Surrogate-model predictions

| formula | method | remark | result |
|---|---|---|---|
| cubic BP(110)/wurtz-stannite Cu2MgSiS4(010) interface | surrogate r2SCAN+rVV10 | - | work of separation (WoS) 0.62 J/m² |
| orthorhombic W2C(010)/WC-type MoP(10-10) interface | surrogate r2SCAN+rVV10 | - | work of separation (WoS) 4.11 J/m² |
| hexagonal Ru(10-10)/cubic FeRh(100) interface | surrogate r2SCAN+rVV10 | - | work of separation (WoS) 4.74 J/m² |
| AgMg(110)/WSi2(101) interface | surrogate r2SCAN+rVV10 | this method has passed no lab check, and failed one on pairs that react | interfacial cleavage energy 2.18 J/m² |
| cubic Ir(100)/hexagonal ScTe(10-11) interface | surrogate r2SCAN+rVV10 | - | work of separation (WoS) 4.15 J/m² |
| I4/m Zr5Te4(100) on P63/mcm Zr5Si3(10-10) | surrogate r2SCAN+rVV10 | - | work of separation (WoS) 1.65 J/m² |
| cubic Cu3VS4(100)/cubic AgCl(100) interface | surrogate r2SCAN+rVV10 | - | work of separation (WoS) 0.89 J/m² |
| cubic OsSi(100)/SiO2(001) (I-42d) interface | surrogate r2SCAN+rVV10 | - | work of separation (WoS) 2.56 J/m² |
| P63/mmc Re(0001) on Pm-3m SrTl(100) | surrogate r2SCAN+rVV10 | - | work of separation (WoS) 2.32 J/m² |
| Immm V3B4(110) on Fm-3m PbS(100) | surrogate r2SCAN+rVV10 | this method failed a lab check: work of separation | work of separation (WoS) 1.71 J/m² |
| cubic SrO(100)/wolframite InNbO4(110) interface | surrogate r2SCAN+rVV10 | - | work of separation (WoS) 1.03 J/m² |
| Ce(111)/CaSnO3(001) interface | surrogate r2SCAN+rVV10 | this method failed a lab check: a work of adhesion's change between two substrates | interfacial cleavage energy 3.75 J/m² |
| Fd-3m PrMg2(100) on Fm-3m La(110) | surrogate r2SCAN+rVV10 | - | work of separation (WoS) 1.74 J/m² |
| cubic TiRu(110)/tetragonal MgH2(110) interface | surrogate r2SCAN+rVV10 | this method failed a lab check: work of separation | work of separation (WoS) 2.31 J/m² |
| Fm-3m Ag(111) on P63/mmc Na3As(10-10) | surrogate r2SCAN+rVV10 | this method failed a lab check: work of separation | work of separation (WoS) 0.7 J/m² |
| Pm-3m FeNi3(110) on Pm-3m SrMg(100) | surrogate r2SCAN+rVV10 | - | work of separation (WoS) 2.72 J/m² |
| B2 HoRh(111)/hexagonal BeO(0001)A interface | surrogate r2SCAN+rVV10 | this method failed a lab check: work of separation | work of separation (WoS) 2.06 J/m² |
| B27-TiB(001)/cubic TaC(100) interface | surrogate r2SCAN+rVV10 | - | work of separation (WoS) 4.18 J/m² |
| Im-3m Nb(110) on I-42d CdSiAs2(110) | surrogate r2SCAN+rVV10 | this method failed a lab check: work of separation | work of separation (WoS) 2.72 J/m² |
| hexagonal K3Sb(0001)/orthorhombic InGaN2(100) [wurtzite (11-20)] interface | surrogate r2SCAN+rVV10 | - | work of separation (WoS) 0.72 J/m² |
| rock-salt PaAs(100)/hexagonal MoN(10-10) interface | surrogate r2SCAN+rVV10 | - | work of separation (WoS) 2.88 J/m² |
| orthorhombic ZrGe2(021)/cubic ZnAl2O4(110) interface | surrogate r2SCAN+rVV10 | this method failed a lab check: work of separation | work of separation (WoS) 1.09 J/m² |
| Os(0001)/MoC(10−11) interface | surrogate r2SCAN+rVV10 | this method has passed no lab check, and failed one on pairs that react | interfacial cleavage energy 4.8 J/m² |
| B2 TiRe(111)/cubic Ir(110) interface | surrogate r2SCAN+rVV10 | - | work of separation (WoS) 6.79 J/m² |
| Cd(0001) on Sr-ended SrZrO3(010) (orthorhombic perovskite structure) | surrogate r2SCAN+rVV10 | this method failed a lab check: a work of adhesion's change between two substrates | interfacial cleavage energy 0.71 J/m² |
| L21 Co2FeAl(110)/cubic HfRu(110) interface | surrogate r2SCAN+rVV10 | - | work of separation (WoS) 4.51 J/m² |
| P-6m2 NbN(10-10) on I4/mcm Ta2Ni(110) | surrogate r2SCAN+rVV10 | - | work of separation (WoS) 4.57 J/m² |
| trigonal HfTe2(0001)/rhombohedral RbNdS2(10-14) interface | surrogate r2SCAN+rVV10 | this method failed a lab check: work of separation | work of separation (WoS) 0.32 J/m² |
| cubic V3Ge(100)/trirutile Bi2MgO6(100) interface | surrogate r2SCAN+rVV10 | this method failed a lab check: work of separation | work of separation (WoS) 5.89 J/m² |
| hexagonal MoN(11-20)/L12 NbIr3(111) interface | surrogate r2SCAN+rVV10 | - | work of separation (WoS) 4.47 J/m² |
| cubic ScB12(100)/WC-type ZrTe(10-10) interface | surrogate r2SCAN+rVV10 | - | work of separation (WoS) 0.68 J/m² |
| tetragonal MoO2(100)/trigonal PtS2(0001) interface | surrogate r2SCAN+rVV10 | this method failed a lab check: work of separation | work of separation (WoS) 0.23 J/m² |